formula; functional; remark; work of separation [J/m²]
cubic Cu₃Au (111)/cubic PbSe (100) junction; ML-r2SCAN+rVV10; this method failed a lab check; 1.09